Estimated by a model fitted to DFT

[ML-predicted r2SCAN+rVV10] B₂O₃(011̄1) (trigonal boria structure) covered by Bi(0001) (remark: this method failed a lab check: a work of adhesion's change between two substrates): interfacial cleavage energy = 0.2 J/m^2
[ML-predicted r2SCAN+rVV10] 4H SiC(0001)A/hexagonal GaS(0001): work of separation (WoS) = 1.11 J/m^2
[ML-predicted r2SCAN+rVV10] Fm-3m Pb(111) on P63/mcm Nb5N6(0001): work of separation (WoS) = 1.62 J/m^2
[ML-predicted r2SCAN+rVV10] I4/m Ba2CaWO6(112) on Pm-3m UO3(110): work of separation (WoS) = 1.99 J/m^2
[ML-predicted r2SCAN+rVV10] face-centered cubic Pt(110)/tetragonal AlInAs₂(112) [zincblende (110)] (remark: this method failed a lab check: work of separation): work of separation (WoS) = 3.14 J/m^2
[ML-predicted r2SCAN+rVV10] tetragonal Cu₂CdSnS₄(001)/tetragonal CaHI(001): work of separation (WoS) = 0.31 J/m^2
[ML-predicted r2SCAN+rVV10] Fm-3m LaMg3(100) on P63/mmc Be(0001): work of separation (WoS) = 2.11 J/m^2
[ML-predicted r2SCAN+rVV10] NaCl-type TbAs(100)/C-type Lu₂Si₂O₇(110) (remark: this method failed a lab check: work of separation): work of separation (WoS) = 0.85 J/m^2
[ML-predicted r2SCAN+rVV10] P63/mmc Be(10-10) on P2/c ScTaO4(11-1) (remark: this method failed a lab check: work of separation): work of separation (WoS) = 1.39 J/m^2
[ML-predicted r2SCAN+rVV10] P4/mmm NbIr(110) on Fd-3m Ge(100) (remark: this method failed a lab check: work of separation): work of separation (WoS) = 4.19 J/m^2
[ML-predicted r2SCAN+rVV10] hexagonal LaZn₅(101̄0)/tetragonal ZnSnP₂(110) (remark: this method failed a lab check: work of separation): work of separation (WoS) = 2.28 J/m^2
[ML-predicted r2SCAN+rVV10] tetragonal TiGa₃(101)/monoclinic NbTe₂(201̄): work of separation (WoS) = 1.14 J/m^2
[ML-predicted r2SCAN+rVV10] P63/mmc SrCuAs(11-20) on I-42d AgGaTe2(101): work of separation (WoS) = 1.03 J/m^2
[ML-predicted r2SCAN+rVV10] I4/mmm TiAl3(001) on P4/nmm WO3(001) (remark: this method failed a lab check: work of separation): work of separation (WoS) = 2.36 J/m^2
[ML-predicted r2SCAN+rVV10] P6/mmm TiB2(10-12) on C2/m Nb6C5(021): work of separation (WoS) = 3.73 J/m^2
[ML-predicted r2SCAN+rVV10] Immm V3B4(001) on Cmcm YSi(001): work of separation (WoS) = 3.26 J/m^2